| compound | space group | functional | remark | result |
|---|---|---|---|---|
| amorphous boron silicon potassium oxide (B0.65Si0.3K0.05O1.6) | - | ML-r2SCAN+rVV10 | a learned potential made the glass | formation energy -2.68 eV/atom |
| B4CaH4MgO10 | P3 | ML-r2SCAN+rVV10, quasi-harmonic to first order | - | mean linear thermal expansion at 300 K by r2SCAN 8.3 10⁻⁶/K |
| Ta-terminated tungsten carbide-structured TaN(10−11)–Mo(110) interface | - | ML-r2SCAN+rVV10 | this method failed a lab check | work of separation 4.74 J/m² |
| H-terminated diamond(001) contacted by PdSb | - | ML-r2SCAN with HSE06 band edges | this method failed a lab check | electron barrier 4.91 eV |